Estimated by a model fitted to DFT

- 2H-AlN, Cl-on-N substitution directly beside one Mn atom in place of a host Al atom: ML-HSE06 complex binding energy, Cl_N(+2) + Mn_Al(-1) → Cl_N–Mn_Al(+1) 1.72 eV
- MgO [Fm-3m], one Te atom in place of a host O atom directly beside Al at a site normally held by Mg: ML-estimated HSE06 binding energy of the complex formed via Al_Mg(+1) + Te_O(0) → Al_Mg–Te_O(+1) 0.44 eV
- 4H-SiC, K interstitial next to interstitial Si: ML-estimated HSE06 Fermi-level-dependent binding energy at mid-gap -0.55 eV
- SiGe, ordered as zinc blende (the real alloy is random), nearest-neighbor pair of N at a Ge site and a C atom occupying a Si site: ML-predicted HSE06 charge-neutral pair binding energy 0.37 eV
- In2O3, interstitial N atom in charge state -3, bixbyite: surrogate HSE06 hopping barrier for long-range diffusion 2.06 eV
- HfZrO4 [Pc], Co at an interstitial site next to Sr substituting for Zr, an ordered alloy: ML-predicted HSE06 binding energy (positive if they attract) (between neutral defects) 5.49 eV
- alpha-quartz SiO2 [P3221], complex of substitutional Na on the Si sublattice and interstitial F: ML-HSE06 (remark: shallow levels aren't counted) -1/-2 ionization level above the VBM 3.08 eV
- α-Al2O3, Te substituting for O with Si substituting for O as its nearest neighbour: ML-HSE06 binding energy (positive if they attract) (Fermi level at the valence band's top) -2.84 eV